BaTa2O3(AsO4)2 (R-3m) | ML-r2SCAN meta-GGA | gap slope with pressure 16 meV/GPa
Li6Nb2W3O17 (P1) | ML-r2SCAN meta-GGA | gap slope with pressure 7 meV/GPa
C10H18N2O3 (P21) | ML-r2SCAN+rVV10 | gap slope with pressure -29 meV/GPa
CaNiTiO4 (Imma) | ML-r2SCAN+U | gap slope with pressure -11 meV/GPa
Ca2LaCuSe4 (Cmcm) | ML-r2SCAN+rVV10 | gap slope with pressure -24 meV/GPa
Ca2MnZrO6 (I4/m) | ML-r2SCAN+U | gap slope with pressure 38 meV/GPa
Cd4AlPTe4 (P3) | ML-r2SCAN meta-GGA | gap slope with pressure 82 meV/GPa
Fe5Cl3O3F6 (P42/m) | ML-r2SCAN+U | gap slope with pressure 2 meV/GPa
Ba3TeSeS (Cmc21) | ML-r2SCAN+rVV10 | gap slope with pressure -54 meV/GPa
barium zinc pyrophosphate (BaZnP2O7) (P-1) | ML-r2SCAN meta-GGA | gap slope with pressure 63 meV/GPa
Al3Cu2Sb3O14 (R-3m) | ML-r2SCAN+U | gap slope with pressure 1 meV/GPa
Ba2SnO3 (Immm) | ML-r2SCAN meta-GGA | gap slope with pressure -38 meV/GPa
CuNa2(CO3)2 (P-3) | ML-r2SCAN+rVV10 | gap slope with pressure 8 meV/GPa
CuHg2F6 (P21/c) | ML-r2SCAN meta-GGA | gap slope with pressure -26 meV/GPa
Ni2Ag3Au4F24 (P21/c) | ML-r2SCAN+U | gap slope with pressure -8 meV/GPa
Ag2CdSiO4 (I-4) | ML-r2SCAN meta-GGA | gap slope with pressure 1 meV/GPa